Machine-learning estimates, not calculations

diamond cubic Si (space group Fd-3m), nearest-neighbor Cr$_{\mathrm{i}}$–S$_{\mathrm{Si}}$ pair by estimated hybrid DFT (HSE06) -> binding energy of the complex ((S$_{\mathrm{Si}}$-Cr$_{\mathrm{i}}$)$^{0}$ formed from S$_{\mathrm{Si}}^{0}$ + Cr$_{\mathrm{i}}^{0}$, isolated defects minus complex) 1.4 eV
wurtzite GaN (space group P6$_3$mc), interstitial Ge diffusion, q=0 by ML-estimated DFT (r2SCAN) -> migration barrier 1.12 eV
tetragonal rutile SnO$_2$, nearest-neighbor Cr$_{\mathrm{i}}$–N$_{\mathrm{O}}$ pair by ML-hybrid DFT (HSE06) (remark: shallow levels aren't counted) -> (5+/3+) thermodynamic transition level above the valence band edge 0.04 eV
zinc-blende AlAs (space group F-43m), Be on Al's site next to interstitial N by surrogate hybrid DFT (HSE06) -> binding energy of the complex ((Be$_{\mathrm{Al}}$-N$_{\mathrm{i}}$)$^{0}$ formed from Be$_{\mathrm{Al}}^{1-}$ + N$_{\mathrm{i}}^{1+}$, isolated defects minus complex) 0.94 eV
4H-SiC, nearest-neighbor Cl$_{\mathrm{i}}$–Ti$_{\mathrm{C}}$ pair by ML-hybrid DFT (HSE06) (remark: shallow levels aren't counted) -> (2+/1+) thermodynamic transition level above the valence band edge 0.61 eV
orthorhombic NiSi (space group Pnma), vacancy-assisted diffusion of substitutional Sc on Si sites by ML-predicted DFT (r2SCAN) -> migration barrier 1.89 eV
β-Si$_3$N$_4$, nearest-neighbor V$_{\mathrm{Si}}$–In$_{\mathrm{Si}}$ pair by surrogate hybrid DFT (HSE06) -> binding energy of the complex ((In$_{\mathrm{Si}}$-V$_{\mathrm{Si}}$)$^{5-}$ formed from In$_{\mathrm{Si}}^{1-}$ + V$_{\mathrm{Si}}^{4-}$, isolated defects minus complex) -1.42 eV
rock salt TiN (space group Fm-3m), vacancy-assisted diffusion of substitutional Zr on N sites by ML-predicted DFT (r2SCAN) -> migration barrier 3.63 eV